ML-r2SCAN+U predicts that SrYMn2O5 (P4/nmm, No. 129) has a reflectivity at 550 nm of 9.0 %.